Values estimated by a neural network for known or invented materials (not first-principles results):

We ran ML-r²SCAN on Li2TiN2 (#1) (remark: without LO-TO splitting) and found that its highest optical phonon frequency at Γ is 819 cm⁻¹.
We ran ML-r2SCAN+rVV10 on Ge3OF4 (#198) (remark: without LO-TO splitting) and found that its highest optical phonon frequency at Γ is 687 cm⁻¹.
We ran ML-r2SCAN+rVV10 on Cs5Rb15Sn4P12 (#9) (remark: without LO-TO splitting) and found that its highest optical phonon frequency at Γ is 328 cm⁻¹.
We ran ML-r²SCAN on BiVO4 (#15) (remark: without LO-TO splitting) and found that its highest optical phonon frequency at Γ is 866 cm⁻¹.